Surrogate-model predictions

antifluorite Rh2P(111) on orthorhombic Hf3AlN(001) / ML-predicted r2SCAN+rVV10 / separation work: 3.51 J/m²
orthorhombic BaBr2(001) on tetragonal La2O2Te(102) / ML-predicted r2SCAN+rVV10 / separation work: 0.49 J/m²
bcc V(110) on C-type Dy2O3(110) / ML-predicted r2SCAN+rVV10 (remark: this method failed a lab check: work of separation) / separation work: 2.25 J/m²
hexagonal Zr(0001) on monoclinic Ir4Si5(001) / ML-predicted r2SCAN+rVV10 / separation work: 3.95 J/m²
cubic Laves phase YPt2(100) on bcc Na(100) / ML-predicted r2SCAN+rVV10 / separation work: 1.35 J/m²
Pnma Ca2Si(001) on Pm-3m KMgF3(100) / ML-predicted r2SCAN+rVV10 / separation work: 0.79 J/m²
Pm-3m CuAu3(111) on P63mc BeO(0001)B / ML-predicted r2SCAN+rVV10 (remark: this method failed a lab check: work of separation) / separation work: 0.83 J/m²
P-6m2 LiPd(0001) on P4/mbm Hf3Ge2(100) / ML-predicted r2SCAN+rVV10 / separation work: 3.68 J/m²
cubic Nb3Sn(100) on orthorhombic LiC(011) / ML-predicted r2SCAN+rVV10 (remark: this method failed a lab check: work of separation) / separation work: 1.5 J/m²
NaTl-type LiGa(111) on tetragonal CoPt(100) / ML-predicted r2SCAN+rVV10 / separation work: 3.15 J/m²
P213 RhSi(111) on Pnma Ca3SiO(110) / ML-predicted r2SCAN+rVV10 (remark: this method failed a lab check: work of separation) / separation work: 2.48 J/m²
hexagonal Zr(0001) on orthorhombic Cr3C2(101) / ML-predicted r2SCAN+rVV10 / separation work: 4.83 J/m²
hexagonal TaB2(10-11) on cubic NaBr(110) / ML-predicted r2SCAN+rVV10 (remark: this method failed a lab check: work of separation) / separation work: 0.56 J/m²
fcc Au(100) on hexagonal CrSb(10-10) / ML-predicted r2SCAN+rVV10 / separation work: 1.91 J/m²
fcc Co(110) on tetragonal ZrS(001) / ML-predicted r2SCAN+rVV10 / separation work: 2.17 J/m²
hexagonal Ti(10-10) on cubic ScAuSn(100) / ML-predicted r2SCAN+rVV10 (remark: this method failed a lab check: work of separation) / separation work: 3.25 J/m²
cubic Cu3NbS4(100) on tetragonal K2HgO2(001) / ML-predicted r2SCAN+rVV10 / separation work: 0.79 J/m²
tetragonal PrOBr(001) on tetragonal NiF2(100) / ML-predicted r2SCAN+rVV10 / separation work: 0.27 J/m²
hexagonal CdS(10-10) on wurtz-stannite AgCd2GaS4(010) / ML-predicted r2SCAN+rVV10 / separation work: 1.07 J/m²
B2 TbMg(111) on hexagonal Zr(0001) / ML-predicted r2SCAN+rVV10 / separation work: 2.41 J/m²
cubic Laves phase HfMo2(111) on tetragonal Sn(101) / ML-predicted r2SCAN+rVV10 / separation work: 3.67 J/m²
antiperovskite Ti3AlC(100) on hexagonal NbSe2(0001) / ML-predicted r2SCAN+rVV10 / separation work: 1.94 J/m²
cubic LuPd(100) on tetragonal TaTe4(100) / ML-predicted r2SCAN+rVV10 / separation work: 2.19 J/m²
hexagonal Zr(0001) on perovskite KTaO3(110) / ML-predicted r2SCAN+rVV10 (remark: this method failed a lab check: work of separation) / separation work: 2.4 J/m²
orthorhombic ScGe(010) on MAX-phase Ti2AlN(0001) / ML-predicted r2SCAN+rVV10 / separation work: 3.08 J/m²
hexagonal Tb(10-10) on oP10-CrB4(101) / ML-predicted r2SCAN+rVV10 / separation work: 3.83 J/m²
Hf(0001) on SrVO3(110) (cubic perovskite structure) / ML-predicted r2SCAN+rVV10 (remark: this method has passed no lab check, and failed one on pairs that react) / ideal work of separation (W_sep): 3.21 J/m²
cubic ZnS(110) on orthorhombic perovskite NaMgF3(010) / ML-predicted r2SCAN+rVV10 / separation work: 0.59 J/m²
α-W(110) on perovskite LaRhO3(001) / ML-predicted r2SCAN+rVV10 (remark: this method failed a lab check: work of separation) / separation work: 4.3 J/m²
P6/mmm NbAu2(10-10) on P-1 CaGe2O5(010) / ML-predicted r2SCAN+rVV10 (remark: this method failed a lab check: work of separation) / separation work: 2.36 J/m²
cubic Fe(110) on α-Pt2Si(100) / ML-predicted r2SCAN+rVV10 / separation work: 4.48 J/m²
cubic BP(110) on rhombohedral AgInO2(11-20) / ML-predicted r2SCAN+rVV10 / separation work: 1.74 J/m²